Neural-network predictions for real and hypothetical materials.

We ran ML-r2SCAN meta-GGA on the Ag–Ni antisite pair in Sc4NiAg3 (P4/mmm, No. 123) (charge: 0) and found that its energy to exchange two nearby atoms is 0.04 eV.
We ran ML-r2SCAN meta-GGA on the Al–Fe antisite pair in FeAl (C2/m, No. 12) (charge: 0) and found that its energy to exchange two nearby atoms is 0.62 eV.
When the Ta–Fe antisite pair in Ta3Fe (Fm-3m, No. 225) (charge: 0) is calculated with ML-r2SCAN meta-GGA, the energy to exchange two nearby atoms is 0.49 eV.
When the Se–As antisite pair in Sc4As2Se3 (I4cm, No. 108) (charge: 0) is calculated with ML-r2SCAN meta-GGA, the energy to exchange two nearby atoms is 0.08 eV.
We ran ML-r2SCAN meta-GGA on the Ta–Ti antisite pair in Ti2TaO3 (P-6, No. 174) (charge: 0) and found that its energy to exchange two nearby atoms is 0.47 eV.
When the As–Rh antisite pair in Rh5As2 (P4/nmm, No. 129) (charge: 0) is calculated with ML-r2SCAN meta-GGA, the energy to exchange two nearby atoms is 2.92 eV.
When the Ge–Mn antisite pair in MnZnCoGeO6 (I-42m, No. 121) (charge: 0) is calculated with ML-r2SCAN+rVV10, the energy to exchange two nearby atoms is 0.67 eV.
When the Sn–In antisite pair in ScSn4In (F-43m, No. 216) (charge: 0) is calculated with ML-r2SCAN meta-GGA, the energy to exchange two nearby atoms is -0.03 eV.
We ran ML-r2SCAN meta-GGA on the Ni–Ga antisite pair in Ni3Ga (Pm-3m, No. 221) (charge: 0) and found that its energy to exchange two nearby atoms is 1.08 eV.
We ran ML-r2SCAN meta-GGA on Ga and Nb on each other's sites in Nb2GaC (P63/mmc) (charge: 0) and found that its energy to exchange two nearby atoms is 3.93 eV.
We ran ML-r2SCAN+U+rVV10 on the Co–Ir antisite pair in CoMoIrO6 (P2_12_12, No. 18) (charge: 0) and found that its energy to exchange two nearby atoms is 0.97 eV.
We ran ML-r2SCAN meta-GGA on the Ge–Ca antisite pair in CaGeAs2 (I-42d, No. 122) (charge: 0) and found that its energy to exchange two nearby atoms is 1.84 eV.
We ran ML-r2SCAN+U on the Ba–Y antisite pair in Ba2YFe3O8 (P4/mmm, No. 123) (charge: 0) and found that its energy to exchange two nearby atoms is 1.55 eV.
We ran ML-r2SCAN meta-GGA on the Sc–P antisite pair in ScPdPO6 (P4_2nm, No. 102) (charge: 0) and found that its energy to exchange two nearby atoms is 1.17 eV.
We ran ML-r2SCAN+rVV10 on the Mg–Cu antisite pair in Ca2MgCuBi4 (I-4m2, No. 119) (charge: 0) and found that its energy to exchange two nearby atoms is 0.31 eV.
When the W–Mo antisite pair in WMoO5 (P-1, No. 2) (charge: 0) is calculated with ML-r2SCAN meta-GGA, the energy to exchange two nearby atoms is -0.02 eV.
We ran ML-r2SCAN meta-GGA on the Ti–Ge antisite pair in Fe2TiGe (P4/mmm, No. 123) (charge: 0) and found that its energy to exchange two nearby atoms is 1.30 eV.
We ran ML-r2SCAN meta-GGA on the Mo–Mg antisite pair in MgMoAs (Pnma, No. 62) (charge: 0) and found that its energy to exchange two nearby atoms is 1.89 eV.
We ran ML-r2SCAN meta-GGA on the Mg–Cu antisite pair in MgCuO2 (Pnnm, No. 58) (charge: 0) and found that its energy to exchange two nearby atoms is 0.85 eV.
When the F–C antisite pair in C9H3F5O2 (P-1, No. 2) (charge: 0) is calculated with ML-r2SCAN+rVV10, the energy to exchange two nearby atoms is 1.81 eV.
We ran ML-r2SCAN meta-GGA on the Si–Zn antisite pair in Zn3Si2GeO9 (R-3, No. 148) (charge: 0) and found that its energy to exchange two nearby atoms is 2.87 eV.
We ran ML-r2SCAN meta-GGA on W and Co on each other's sites in Co3W4 (Immm) (charge: 0) and found that its energy to exchange two nearby atoms is 0.95 eV.
We ran ML-r2SCAN meta-GGA on the Pd–La antisite pair in La3Pd (Pnma, No. 62) (charge: 0) and found that its energy to exchange two nearby atoms is 2.08 eV.
When the Ir–Ta antisite pair in TaIr (Pmma, No. 51) (charge: 0) is calculated with ML-r2SCAN meta-GGA, the energy to exchange two nearby atoms is 1.47 eV.